# A fitted model's guesses for known or invented materials (not calculations)

At the ML-DFT-r2SCAN level, Tl$_{5}$PbSi$_{3}$ (space group R3m) shows an E$_{form}$ of 0.11 eV atom⁻¹.

At the ML model of a dielectric-dependent hybrid with spin–orbit coupling level, the K$_{0.5}$Ag$_{0.5}$NbO$_{3}$/Ba$_{0.5}$Pb$_{0.5}$Sn$_{0.25}$Ti$_{0.75}$O$_{3}$ interface (substrate: LaAl$_{0.5}$In$_{0.5}$O$_{3}$(001)) (remark: this method failed a lab check) shows a band offset CBM(second layer) − CBM(first layer) of 0.38 eV.

According to ML-r²SCAN+rVV10 with HSE06 band edges, the sodium chloride (110) (Fm-3m)/KAgO(101) (I4/mmm) heterojunction, fit 2 has a band offset VBM(film) − VBM(substrate) of -2.70 eV.

According to ML-r²SCAN+rVV10, AuAsSe$_{4}$ (space group C2/m) has a predicted energy gap of 0.00 eV.

According to ML-r²SCAN+U and HSE06, Tl6MnBr8 (space group Fm-3m) has a static k value of 13.2.

According to ML-r²SCAN+rVV10, ordered Cs$_{0.25}$Na$_{0.5}$Li$_{0.25}$Cl (space group Cmcm) has an electron band mass of 0.44 m₀.

At the ML-DFT-r2SCAN level, Rh$_{5}$NiPt$_{2}$ (space group Pbam) shows an intraband plasma frequency of 5.39 eV.

At the ML-DFT-r2SCAN level, the Ir–Ta antisite pair in TaIrO$_{4}$ (space group Cmmm) (charge: 0) shows a swap energy ΔE$_{swap}$ for two nearby atoms of -0.03 eV.